Properties predicted by machine learning:

At the ML-r2SCAN+rVV10 level, Al<sub>3</sub>Sc(111) deposited on YVO<sub>4</sub>(110) (zircon structure) (remark: this method failed a lab check) shows a work of separation of 1.08 J/m².
According to ML-r2SCAN+rVV10, TiAl(101) deposited on RuB<sub>2</sub>(110) (ruthenium diboride structure) (remark: this method failed a lab check) has a work of separation of 4.23 J/m².
According to ML-r2SCAN+rVV10, Cu3Au(111) on ZnWO4(010) (wolframite structure) (remark: this method failed a lab check) has a work of separation of 0.76 J/m².
According to ML-r2SCAN+rVV10, CuPd(110) deposited on WSi<sub>2</sub>(101) (molybdenum disilicide structure) (remark: this method failed a lab check) has a work of separation of 3.79 J/m².
At the ML-r2SCAN+rVV10 level, Cu(001) on HfGeO4(001) (scheelite structure) (remark: this method failed a lab check) shows a work of separation of 0.97 J/m².
According to ML-r2SCAN+rVV10, Ru(0001) deposited on SrMoO<sub>4</sub>(001) (scheelite structure) (remark: this method failed a lab check) has a work of separation of 1.03 J/m².
According to ML-r2SCAN+rVV10, Na(110) on Co-ended CoSi(111) (FeSi structure) (remark: this method failed a lab check) has a work of separation of 1.56 J/m².
According to ML-r2SCAN+rVV10, Cd(0001) deposited on MoSi-terminated Mo<sub>5</sub>Si<sub>3</sub>(110) (W5Si3 structure) (remark: this method failed a lab check) has a work of separation of 2.10 J/m².
At the ML-r2SCAN+rVV10 level, Ce(111) on ZrN(001) (rock salt structure) (remark: this method failed a lab check) shows a work of separation of 2.27 J/m².
According to ML-r2SCAN+rVV10, Sb(0001) deposited on PtCoO<sub>2</sub>(01−12) (delafossite structure) (remark: this method failed a lab check) has a work of separation of 0.95 J/m².
According to ML-r2SCAN+rVV10, Pt<sub>3</sub>Sn(111) deposited on IrSi(011) (MnP structure) (remark: this method failed a lab check) has a work of separation of 3.11 J/m².
At the ML-r2SCAN+rVV10 level, Pt(111) deposited on Ta-terminated Ta<sub>2</sub>N(0001) (ε-Fe2N structure) (remark: this method failed a lab check) shows a work of separation of 6.21 J/m².
At the ML-r2SCAN+rVV10 level, V(110) deposited on TaB(111) (CrB structure) (remark: this method failed a lab check) shows a work of separation of 5.26 J/m².
According to ML-r2SCAN+rVV10, Au(001) on Ti2N(110) (anti-rutile structure) (remark: this method failed a lab check) has a work of separation of 3.49 J/m².
According to ML-r2SCAN+rVV10, Ca(111) deposited on LaInO<sub>3</sub>(010) (orthorhombic perovskite structure) (remark: this method failed a lab check) has a work of separation of 3.17 J/m².
At the ML-r2SCAN+rVV10 level, Nb(110) deposited on TiSi<sub>2</sub>(111) (C49 structure) (remark: this method failed a lab check) shows a work of separation of 3.99 J/m².